- BaMgHgTe3 [Cmcm], (001) surface: ML-DFT-r2SCAN ionisation energy 5.15 eV
- SrAl2SiO6 [C2/c], (10-1) surface plane: ML-DFT-r2SCAN ionisation energy 6.90 eV
- Ga3Al2N5 [Cmc2_1], (010) surface plane: ML-DFT-r2SCAN ionisation energy 5.95 eV
- Mg3Ta2O8 [R-3m], (11-23) surface plane: ML-DFT-r2SCAN ionisation energy 7.17 eV
- Sr3Ir2O9 [R-3c], (01-12) surface: ML-DFT-r2SCAN ionisation energy 5.87 eV
- CsTl4Y5Se10 [I4/mcm], (100) surface plane: ML-r2SCAN+rVV10 ionisation energy 4.69 eV
- Ag2HgGeSe4 [P2_1], (10-1) surface plane: ML-DFT-r2SCAN ionisation energy 5.52 eV
- spinel Ge2SiN4, (110) surface plane: ML-r2SCAN+rVV10 ionisation energy 5.87 eV
- C20H17GeN [P-1], (10-1) surface plane: ML-r2SCAN+rVV10 ionisation energy 5.14 eV
- Gd3(BO3)2(OH)3 [Cc], (010) surface plane: ML-DFT-r2SCAN ionisation energy 5.47 eV
- MgAs2O6 [Pbcn], (010) surface plane: ML-r2SCAN+rVV10 ionisation energy 8.45 eV
- NaFeSnO4 [Pmc2_1], (110) surface plane: ML-r2SCAN+U ionisation energy 5.47 eV